Surrogate-model predictions

| crystal | method | remark | result |
|---|---|---|---|
| YZn(100) (Pm-3m)/Ta4N5(001) (I4/m) stack | ML-r²SCAN+rVV10 | - | work of separation per unit area 3.2 J/m2 |
| Cu(100) (Fm-3m)/Sb2Te3(0001) (R-3m) stack | ML-r²SCAN+rVV10 | this method failed a lab check: work of separation | work of separation per unit area 1.2 J/m2 |
| RbTbSe2(11-20) (R-3m)/BaHfN2(001) (P4/nmm) stack | ML-r²SCAN+rVV10 | - | work of separation per unit area 0.7 J/m2 |
| MnSb(10-10) (P63/mmc)/Pr2O2Te(101) (I4/mmm) stack | ML-r²SCAN+rVV10 | this method failed a lab check: work of separation | work of separation per unit area 0.6 J/m2 |
| BaZrO3(100) (Pm-3m)/SrTiO3(100) (Pm-3m) stack | ML-r²SCAN+rVV10 | - | work of separation per unit area 1.7 J/m2 |
| Y(0001)–Nb2C(01−11) interface | ML-r²SCAN+rVV10 | this method has passed no lab check, and failed one on pairs that react | interface separation energy 3 J/m2 |
| Ir(100) (Fm-3m)/RbSmS2(0001) (R-3m) stack | ML-r²SCAN+rVV10 | this method failed a lab check: work of separation | work of separation per unit area 0.5 J/m2 |
| CoB(001) (Pnma)/NiAs(10-11) (P63/mmc) stack | ML-r²SCAN+rVV10 | - | work of separation per unit area 3.3 J/m2 |
| Er(0001) (P63/mmc)/Pr2O2S(01-11) (P-3m1) stack | ML-r²SCAN+rVV10 | this method failed a lab check: work of separation | work of separation per unit area 1.4 J/m2 |
| Al2O3(01-12) (R-3c)/ZnPtF6(12-32) (R-3) stack | ML-r²SCAN+rVV10 | - | work of separation per unit area 1.5 J/m2 |
| AuZn(110) (Pm-3m)/Gd2O3(110) (Ia-3) stack | ML-r²SCAN+rVV10 | this method failed a lab check: work of separation | work of separation per unit area 1 J/m2 |
| ThSe(100) (Fm-3m)/TbAs(100) (Fm-3m) stack | ML-r²SCAN+rVV10 | - | work of separation per unit area 1.5 J/m2 |